orthorhombic Ca5Te4Se (Immm); ML-r2SCAN+rVV10; bulk modulus 44 GPa
BaLu3GdSiO9 (P21/c), temperature: 300; ML-DFT-r2SCAN; mean lattice thermal conductivity with one isotope of each element at 300 K by the Boltzmann equation in r2SCAN 1.7 W/(m K)
trigonal Mg2SrSb2 (P-3m1), (01-12) slab; ML-DFT-r2SCAN; surface energy 0.6 J/m²
GeSiS4 (I-4), Ga on Ge's site; ML-DFT-HSE06 (remark: further charges may be stable); transition level above valence band (0/-1) 0.7 eV
Tm on GaN(0001); ML-r2SCAN with HSE06 band edges (remark: this method failed a lab check; 4f levels left out); electron barrier 1.2 eV
R-3m HgIn(10-14) on top of Ia-3 Lu2O3(110); ML-r2SCAN+rVV10 with HSE06 band edges (remark: this method failed a lab check); electron barrier 2.1 eV
amorphous Si21Nb72Se7; ML-r2SCAN+rVV10 (remark: a learned potential made the glass); density 7.4 g/cm³
monoclinic MoMnN2 (Cm); ML-DFT-r2SCAN; predicted band gap 0.0 eV